Crystal & Symmetry & System & Theory & Remark & Ionization energy [eV] \\
\hline
LaPr17Dy6O36 & P1 & (10-1) surface, from the bulk band edges & ML-HSE06 & 4f levels left out & 5.5 \\